Predictions of a model fitted to DFT for materials that may not exist (not calculations).

melt-quenched amorphous tin-aluminum-selenium (22 at.% Sn, 16 at.% Al and 62 at.% Se)
functional: ML-r2SCAN+rVV10
remark: a learned potential made the glass
elastic modulus: 26.9 GPa

melt-quenched amorphous germanium-silicon-arsenic-selenium (10 at.% Ge, 6 at.% Si, 73 at.% As and 11 at.% Se)
functional: ML-r2SCAN+rVV10
remark: a learned potential made the glass
elastic modulus: 31.5 GPa

melt-quenched amorphous zirconium-nitrogen (56 at.% Zr and 44 at.% N)
functional: ML-r²SCAN
remark: a learned potential made the glass; the modulus is about 15% above a fully relaxed glass's
elastic modulus: 181 GPa

amorphous cobalt-niobium-boron (77 at.% Co, 9 at.% Nb and 14 at.% B)
functional: ML-r²SCAN
remark: a learned potential made the glass; the modulus is about 15% above a fully relaxed glass's
elastic modulus: 169 GPa

melt-quenched amorphous Ba37Al10.4O52.6
functional: ML-r2SCAN+rVV10
remark: a learned potential made the glass
elastic modulus: 45.1 GPa

melt-quenched amorphous Zn23.7Bi11.6Ga9.4O55.3
functional: ML-r2SCAN+rVV10
remark: a learned potential made the glass
elastic modulus: 68 GPa

melt-quenched amorphous Si16.4Ta14.5O69.1
functional: ML-r2SCAN+rVV10
remark: a learned potential made the glass
elastic modulus: 73 GPa

amorphous zirconium-tungsten-boron (51 at.% Zr, 19 at.% W and 30 at.% B)
functional: ML-r²SCAN
remark: a learned potential made the glass; the modulus is about 15% above a fully relaxed glass's
elastic modulus: 136 GPa

melt-quenched amorphous Si28.8Ta3.9O67.3
functional: ML-r2SCAN+rVV10
remark: a learned potential made the glass
elastic modulus: 67 GPa

amorphous titanium-magnesium (55 at.% Ti and 45 at.% Mg)
functional: ML-r²SCAN
remark: a learned potential made the glass; the modulus is about 15% above a fully relaxed glass's
elastic modulus: 64 GPa

melt-quenched amorphous Zn26.2In12.2Ga4.1Al2.7O54.8
functional: ML-r2SCAN+rVV10
remark: a learned potential made the glass
elastic modulus: 99 GPa

melt-quenched amorphous La27.7Zr10.2O62
functional: ML-r2SCAN+rVV10
remark: a learned potential made the glass
elastic modulus: 90 GPa

melt-quenched amorphous antimony-sulfur (48 at.% Sb and 52 at.% S)
functional: ML-r2SCAN+rVV10
remark: a learned potential made the glass
elastic modulus: 20.8 GPa

amorphous Hf86Al9Ti5 oxide
functional: ML-r2SCAN+rVV10
remark: a learned potential made the glass
elastic modulus: 150 GPa

melt-quenched amorphous Si0.392C0.608:H (3 at.% H, ρ = 2.418 g/cm³)
functional: ML-r2SCAN+rVV10
remark: a learned potential made the glass
elastic modulus: 211 GPa

amorphous Zn61Se39
functional: ML-r2SCAN+rVV10
remark: a learned potential made the glass
elastic modulus: 49.3 GPa

melt-quenched amorphous Zr31.4K3.9O64.7
functional: ML-r2SCAN+rVV10
remark: a learned potential made the glass
elastic modulus: 121 GPa

melt-quenched amorphous Ta24.1Hf3.3Al2.4O70.3
functional: ML-r2SCAN+rVV10
remark: a learned potential made the glass
elastic modulus: 96 GPa

amorphous Co70Ta16Sc14
functional: ML-r²SCAN
remark: a learned potential made the glass; the modulus is about 15% above a fully relaxed glass's
elastic modulus: 133 GPa

amorphous Hf56Si35Al9 oxynitride with 85% N
functional: ML-r2SCAN+rVV10
remark: a learned potential made the glass
elastic modulus: 184 GPa

amorphous As33In22Sb23Se22
functional: ML-r2SCAN+rVV10
remark: a learned potential made the glass
elastic modulus: 35.9 GPa

amorphous Sb46Zn43In11 oxide
functional: ML-r2SCAN+rVV10
remark: a learned potential made the glass
elastic modulus: 99 GPa

melt-quenched amorphous Ti22.4Lu6Nb5O66.5
functional: ML-r2SCAN+rVV10
remark: a learned potential made the glass
elastic modulus: 115 GPa

melt-quenched amorphous cobalt-iron-boron-carbon (30 at.% Co, 24 at.% Fe, 41 at.% B and 5 at.% C)
functional: ML-r²SCAN
remark: a learned potential made the glass; the modulus is about 15% above a fully relaxed glass's
elastic modulus: 227 GPa